C13H19NO3 in P21, #4 | ML-r2SCAN+rVV10 | enthalpy of formation: -0.25 eV atom⁻¹